Surrogate-model predictions

ML-estimated HSE06 gives the (Cr_i–Sc_Hf) defect complex in HfO2 (Pca2_1, #29) (remark: shallow levels aren't counted) a charge-state transition level (0/-1) referenced to the VBM of 4.08 eV.